InBa<sub>2</sub>SbO (#11) by ML-r2SCAN meta-GGA -> double refraction 0.78
Sc7LiCl12 (R-3) by ML-HSE06 hybrid DFT -> double refraction 0.66
MnLi<sub>2</sub>P<sub>2</sub>O<sub>7</sub> (#156) by ML-r2SCAN+U and HSE06 -> double refraction 0.02
Cu<sub>2</sub>AsCrO<sub>4</sub> (#164) by ML-HSE06 hybrid DFT -> double refraction 0.21